Q: What does ML-RPBE give for the (210) surface of Hf2Bi (Pnma)?
A: The H adsorption energy (RPBE) is -0.92 eV.

Task: estimate the ML-r2SCAN with HSE06 band edges result for a F-on-O substitution in Sr2Zr7O16 (R-3) (in the growth that favours it most) (remark: further charges may be stable).
Answer: defect formation energy at mid-gap -1.34 eV

Task: estimate the ML-r2SCAN+rVV10 with HSE06 band edges result for PrH2(111) (Fm-3m) deposited on NdSF(001) (P4/nmm) (remark: this method failed a lab check; 4f levels left out).
Answer: ΦBn -0.41 eV

Q: What does ML-r2SCAN+rVV10 with HSE06 band edges give for monolayer MoSi2N4 on Sn(101) (remark: this method failed a lab check)?
A: The ΦBn is 0.44 eV.

Task: estimate the ML-DFT-r2SCAN result for ordered Sr0.5Ca0.5AgSb (P-3m1) (remark: without LO-TO splitting).
Answer: highest optical phonon frequency at Γ 182 cm^-1

Task: estimate the ML-r2SCAN+rVV10 with HSE06 band edges result for C(0001) (P63/mmc) deposited on Ba2ZnSb2(110) (Ibam) (remark: this method failed a lab check).
Answer: ΦBn 0.69 eV

Task: estimate the ML-r2SCAN+rVV10 with HSE06 band edges result for Pm-3m PbTiO3(100) on C2/c BiVO4(010).
Answer: valence band offset of PbTiO3 with respect to BiVO4 0.89 eV

Task: estimate the ML model of a learned potential result for (SiO2)0.421(MgO)0.409(Ta2O5)0.17 glass.
Answer: density 4.40 g/cm³

Task: estimate the ML-r2SCAN+rVV10 with HSE06 band edges result for a Ni-on-Hf substitution in HfCoAs (F-43m) (remark: further charges may be stable).
Answer: acceptor ionization energy (0/−) 0.66 eV

Task: estimate the ML-DD-RSH-CAM result for a Fe-on-W substitution in tricalcium tungstate (R-3) (remark: further charges may be stable).
Answer: acceptor ionization energy (0/−) 2.33 eV

Task: estimate the ML-DFT-r2SCAN result for Ag12Ge34Sb40Te14 glass (at.%) (remark: a learned potential made the glass).
Answer: static dielectric constant 35.6

Q: What does ML-r2SCAN+rVV10 give for Cmc21 Cs2Se3(010) on P63/mmc WSe2(0001) (remark: this method failed a lab check)?
A: The work of separation (WoS) is 0.28 J m⁻².

Q: What does ML-DFT-r2SCAN give for the (01-12) surface of BaTaSbO6 (R-3)?
A: The ionization energy is 6.68 eV.

Task: estimate the ML-r2SCAN+rVV10 result for KYSe2 (R-3m).
Answer: valence-band hole effective mass 0.72 m_e

Task: estimate the ML-DFT-HSE06 result for a N-on-O substitution in K2NaPaO4 (P2/m) (remark: further charges may be stable).
Answer: acceptor ionization energy (0/−) 2.12 eV

Task: estimate the ML-r2SCAN, quasi-harmonic to first order result for Pd3Pt5Au4 (P4/mmm).
Answer: αV/3 at 300 K (r2SCAN) 11.7 10⁻⁶/K